# Properties predicted by machine learning for known or invented materials

According to ML-r2SCAN+rVV10, the Ta(110)/LaPO₄(010) interface (remark: this method failed a lab check) has a work of separation of 0.97 J/m2.
At the ML-r2SCAN+rVV10 level, C₁₅H₂₃NO (Pm) shows a formation energy per atom of -0.14 eV per atom.
According to ML-r2SCAN meta-GGA, a neutral scandium vacancy in Sc₁₃In₂ (P-1) (Sc-rich conditions) has a defect formation enthalpy ΔH_f of 1.34 eV.
According to ML-r2SCAN meta-GGA, TiNb₁₄Ir (Cmmm) has a bulk resistivity at room temperature of 27.3 micro-ohm cm.
At the ML-r2SCAN meta-GGA level, PbTi2SnO6 (R3m) shows an estimated electronic band gap of 1.91 eV.
According to ML-r2SCAN meta-GGA, Zn₂Be₃Te₅ (C2) has a high-frequency relative permittivity of 7.26.
According to ML-r2SCAN+rVV10, a RuO₂(110)/LaOS(111) stack, lattice match 2 (remark: this method failed a lab check) has a work of separation of 1.30 J/m2.
According to an ML model of the study of adsorption in HSE06 (starting from r2SCAN's structures), the NiSn (410) surface (Pnma) has a HSE06-calculated sulfur adsorption energy ΔE_S of -0.97 eV.